ML-r²SCAN+rVV10 predicts that Ba₅In₂Ag₂Sb₂P₄ (Cm, No. 8) has an electron effective mass along [001] of 0.48 mₑ.